Surrogate-model predictions

| Crystal | Symmetry | System | Theory | Migration barrier [eV] |
|---|---|---|---|---|
| Si | Fd-3m | Ta migration by the interstitial mechanism, diamond-cubic, charge -1 | ML-predicted hybrid DFT (HSE06) | 2.18 |
| ZnTe | - | Y–vacancy pair moving on the Zn sublattice, singly negative | surrogate hybrid DFT (HSE06) | 1.49 |
| tetragonal ZrO2 | - | diffusion of interstitial Pt, net charge 0 | ML-predicted DFT (r2SCAN) | 1.5 |
| GaP | - | diffusion of interstitial Ge, net charge 0 | ML-estimated DFT (r2SCAN) | 0.8 |
| CaF2 | Fm-3m | Sb migration by the interstitial mechanism, fluorite-type, charge +3 | ML-estimated DFT (r2SCAN) | 1.94 |
| ordered zinc blende Si0.5Ge0.5 | - | diffusion of interstitial Co, net charge 0 | ML-hybrid DFT (HSE06) | 0.39 |
| hexagonal La2O3 | - | Se–vacancy pair moving on the O sublattice, doubly positive | surrogate DFT (r2SCAN) | 1.83 |
| wurtzite BeO | - | diffusion of interstitial Ti, doubly positive | surrogate DFT (r2SCAN) | 1.52 |
| rutile SnO2 | - | diffusion of interstitial Sr, doubly positive | estimated DFT (r2SCAN) | 0.6 |
| rhombohedral LiTaO3 | - | diffusion of interstitial La, triply positive | ML-estimated hybrid DFT (HSE06) | 2.55 |
| bixbyite Sc2O3 | - | W–vacancy pair moving on the Sc sublattice, net charge 0 | surrogate DFT (r2SCAN) | 3.36 |
| bixbyite In2O3 | - | diffusion of interstitial I, singly positive | ML-predicted DFT (r2SCAN) | 1.14 |
| 3C-SiC | - | diffusion of interstitial Lu, triply positive | estimated DFT (r2SCAN) | 2.68 |
| rhombohedral YOF | - | diffusion of interstitial Sb, singly positive | ML-hybrid DFT (HSE06) | 1.42 |
| MgO | - | diffusion of interstitial Pd, singly positive | ML-estimated DFT (r2SCAN) | 0.51 |
| CdTe | - | diffusion of interstitial Ti, net charge +4 | estimated hybrid DFT (HSE06) | 1.37 |
| bulk 2H-MoS2 | - | diffusion of interstitial Sr, doubly positive | ML-predicted DFT (r2SCAN) | 1.5 |
| WS2 | P63/mmc | Bi migration by the interstitial mechanism, bulk 2H, charge +3 | estimated hybrid DFT (HSE06) | 1.57 |
| rock salt TaC | - | Na–vacancy pair moving on the Ta sublattice | ML-predicted DFT (r2SCAN) | 4.81 |
| θ-Al2O3 | - | diffusion of interstitial Cu, doubly positive | ML-hybrid DFT (HSE06) | 0.33 |
| rutile TiO2 | - | Te–vacancy pair moving on the O sublattice, doubly positive | ML-DFT (r2SCAN) | 2.37 |
| β-Si3N4 | - | diffusion of interstitial Re, net charge 0 | surrogate hybrid DFT (HSE06) | 0.8 |
| orthorhombic NiSi | - | W–vacancy pair moving on the Si sublattice | surrogate DFT (r2SCAN) | 1.81 |
| GaSb | - | diffusion of interstitial Au, singly negative | surrogate DFT (r2SCAN) | 0.72 |